Learned estimates of DFT results for real and hypothetical materials.

ML-DD-RSH-CAM predicts that N on As's site in In9Cu3Ge2Te6As8 (C2/c) (remark: further charges may be stable) has a trap depth Ec − Et (0/1-) of 0.08 eV.
ML-r2SCAN meta-GGA predicts that Ag3 Au4 Hf1 (I4/mmm) has a reflectance at 550 nm of 61.5 %.